Crystal, Space group, Theory, Plasma frequency [eV]
La6SnS5, "C2/m, monoclinic", ML-r2SCAN+rVV10, 3.63